According to ML-HSE06 + SOC, an In0.75Ga0.25As0.8125Sb0.1875/GaAs heterostructure (substrate: GaSb(001)) (remark: this method failed a lab check) has a hole barrier from the first layer into the second of -0.1 eV.

At the ML-HSE06 + SOC level, an Al0.6875Ga0.3125As0.875P0.125/In0.75Al0.1875Ga0.0625P heterostructure (substrate: GaAs(001)) (remark: this method failed a lab check) shows a hole barrier from the first layer into the second of 0.1 eV.

According to ML-HSE06 + SOC, Ge/Si0.15625Ge0.84375 on GaAs(001) (remark: this method failed a lab check) has a hole barrier from the first layer into the second of 0.1 eV.

At the ML-HSE06 + SOC level, a Hg0.3125Mg0.6875S0.5Te0.5/AlPSb (Sb fraction 0.9375) heterostructure (substrate: InAs(001)) (remark: this method failed a lab check) shows a hole barrier from the first layer into the second of -1.0 eV.

According to ML-HSE06 + SOC, Si0.46875Ge0.53125/Si0.125Ge0.875 on Si(001) (remark: this method failed a lab check) has a hole barrier from the first layer into the second of -0.4 eV.

At the ML-HSE06 + SOC level, an AlAsSb (Sb fraction 0.9375)/Zn0.9375Mg0.0625Se0.4375Te0.5625 heterostructure (substrate: GaAs0.125Sb0.875(001)) (remark: this method failed a lab check) shows a hole barrier from the first layer into the second of 0.7 eV.

According to ML-HSE06 + SOC, Zn0.1875Cd0.8125S0.625Se0.375/GaAs0.8125P0.1875 on In0.3125Al0.6875P(001) (remark: this method failed a lab check) has a hole barrier from the first layer into the second of -1.0 eV.

At the ML-HSE06 + SOC level, In0.25Ga0.75As0.0625Sb0.9375/In0.0625Ga0.9375Sb on InP0.5625Sb0.4375(110) (remark: this method failed a lab check) shows a hole barrier from the first layer into the second of 0.0 eV.

At the ML-HSE06 + SOC level, a Ge/SiGe (Ge fraction 0.875) heterostructure (substrate: GaAs0.4375P0.5625(001)) (remark: this method failed a lab check) shows a hole barrier from the first layer into the second of 0.1 eV.

At the ML-HSE06 + SOC level, an AlGaSb (Al fraction 0.1875)/AlGaSb (Al fraction 0.6875) heterostructure (substrate: In0.125Ga0.875Sb(110)) (remark: this method failed a lab check) shows a hole barrier from the first layer into the second of 0.2 eV.

According to ML-HSE06 + SOC, an InGaAs (In fraction 0.625)/In0.625Al0.1875Ga0.1875As0.375Sb0.625 heterostructure (substrate: Ge(110)) (remark: this method failed a lab check) has a hole barrier from the first layer into the second of -0.7 eV.

According to ML-HSE06 + SOC, In0.625Ga0.375As0.9375P0.0625/Al0.25Ga0.75As on GaAs(001) (remark: this method failed a lab check) has a hole barrier from the first layer into the second of 0.3 eV.

At the ML-HSE06 + SOC level, an In0.25Ga0.75As0.1875Sb0.8125/InAsSb (Sb fraction 0.25) heterostructure (substrate: InAs(001)) (remark: this method failed a lab check) shows a hole barrier from the first layer into the second of 0.3 eV.

At the ML-HSE06 + SOC level, an AlGaN (Al fraction 0.6875)/InAlN (In fraction 0.375) heterostructure (substrate: In0.3125Ga0.6875N(0001)) (remark: this method failed a lab check) shows a hole barrier from the first layer into the second of -0.1 eV.

At the ML-HSE06 + SOC level, a SiSn (Sn fraction 0.09375)/SiGe (Ge fraction 0.96875) heterostructure (substrate: Si0.875Ge0.125(110)) (remark: this method failed a lab check) shows a hole barrier from the first layer into the second of -0.6 eV.

At the ML-HSE06 + SOC level, InAs0.5P0.5/GaSb on GaSb(110) (remark: this method failed a lab check) shows a hole barrier from the first layer into the second of -0.7 eV.